Output of a DFT surrogate for possibly hypothetical materials (not first-principles results)

ML-r2SCAN+U+rVV10 predicts that CdCl3 in P-1 (remark: without LO-TO splitting) has a highest zone-center phonon frequency of 348 cm-1.

ML-r2SCAN gives Y6ZrNb4Ge2O24 in P2_1 (remark: without LO-TO splitting) a highest zone-center phonon frequency of 833 cm-1.

ML-r2SCAN predicts that K2Ta3Cl9 in C2/m (remark: without LO-TO splitting) has a highest zone-center phonon frequency of 341 cm-1.

ML-r2SCAN predicts that NaNi(TeO4)F in C2/c (remark: without LO-TO splitting) has a highest zone-center phonon frequency of 792 cm-1.

ML-r2SCAN+rVV10 gives Ba2OF2 in I4/mmm (remark: without LO-TO splitting) a highest zone-center phonon frequency of 319 cm-1.

ML-r2SCAN+U gives Ba2CrNbO6 in I4/mmm (remark: without LO-TO splitting) a highest zone-center phonon frequency of 780 cm-1.

ML-r2SCAN gives Ag2CoF8 in P2_1/c (remark: without LO-TO splitting) a highest zone-center phonon frequency of 610 cm-1.

ML-r2SCAN gives SrAgRhO3 in Pm-3 (remark: without LO-TO splitting) a highest zone-center phonon frequency of 599 cm-1.